Surrogate-model predictions for real and hypothetical materials.

Task: estimate the ML model of the study of a defect (r2SCAN+rVV10, against HSE06's band edges) result for interstitial Cl in Li2GeSiS4 (Pmn21) (remark: further charges may be stable).
Answer: energy of formation of the defect with the Fermi energy at the gap centre, in the growth limit that favours it 2.04 eV

Q: What does ML-DFT (r2SCAN) give for AgF2Ta (No. 123)?
A: The modulus of rigidity (G) is 34.6 GPa.

Q: What does ML-G0W0 with spin-orbit coupling give for AsIn6N5 (No. 21)?
A: The predicted bandgap is 0.27 eV.

Task: estimate the ML-RPBE result for the (10-2) surface of RhSnSb (P21/c).
Answer: hydrogen adsorption energy calculated with the RPBE functional 0.05 eV